Surrogate-model predictions

compound; space group; system; method; remark; result
rutile SnO2; P42/mnm; C on the O sublattice as a nearest neighbour of substitutional Ge on the Sn site; ML-HSE06; shallow levels aren't counted; transition level above valence band (+4/+2) 1.51 eV
polar orthorhombic HfO2; -; Hf at an interstitial site paired with I on the O sublattice at nearest-neighbour distance; ML-predicted HSE06; shallow levels aren't counted; ε(-3/-4) above the valence band maximum 6.02 eV
hexagonal GaN; -; Mn replacing a Ga atom beside As substituting for Ga; ML-HSE06; shallow levels aren't counted; ε(+2/+1) above the valence band maximum 0.74 eV
quartz (SiO2); P3221; vacancy of O next to interstitial Na; surrogate HSE06; shallow levels aren't counted; 0/-1 charge-state transition energy above the VBM 6.55 eV
germanium; -; In at a Ge site beside an Al_Ge substitution; ML-HSE06; shallow levels aren't counted; location of ε(0/-1) above the valence band edge 0.15 eV
β-Si3N4; P63/m; nearest-neighbor pair of an extra, interstitial chromium atom and a manganese atom occupying a silicon site; estimated HSE06; shallow levels aren't counted; ε(-2/-3) above the valence band maximum 5.7 eV
hexagonal La2O3; -; indium replacing a lanthanum atom paired with strontium on the lanthanum site; ML-estimated HSE06; shallow levels aren't counted; transition level above valence band (-1/-3) 4.78 eV
diamond cubic Si; Fd-3m; first-neighbour pair formed by Cl at an interstitial site and a single Ge atom replacing Si; estimated HSE06; shallow levels aren't counted; ε(+1/0) above the valence band maximum 1.07 eV
h-BN; P63/mmc; Zn_B substitution beside aluminum on the boron site; estimated HSE06; shallow levels aren't counted; transition level above valence band (+1/0) 0.52 eV
α-Al2O3; -; extra, interstitial copper atom beside silicon substituting for aluminum; ML-HSE06; shallow levels aren't counted; +3/+2 thermodynamic level (from VBM) 2.28 eV
cubic diamond (C); -; Be on C's site next to interstitial N; ML-predicted HSE06; shallow levels aren't counted; ε(0/-1) − E_V 2.28 eV
w-AlN; -; one Re atom in place of a host Al atom directly beside a single Li atom replacing Al; surrogate HSE06; shallow levels aren't counted; transition level above valence band (+2/+1) 0.36 eV
rhombohedral LaAlO3; -; complex of an extra Li atom between lattice sites and a single K atom replacing La at nearest-neighbour separation; estimated HSE06; shallow levels aren't counted; energy of the +1/0 transition above the valence band top 0.36 eV
zinc-blende GaP; F-43m; In-on-Ga substitution as a nearest neighbour of an interstitial Cl atom; surrogate HSE06; shallow levels aren't counted; position of the +1/0 level above the VBM 1.06 eV
zinc-blende GaAs; -; Te on the As site paired with a Cu interstitial; estimated HSE06; shallow levels aren't counted; transition level above valence band (+2/0) 0.95 eV
rutile TiO2; -; Na interstitial as a nearest neighbour of H at an interstitial site; estimated HSE06; shallow levels aren't counted; ε(+2/+1) referenced to the valence band edge 3.22 eV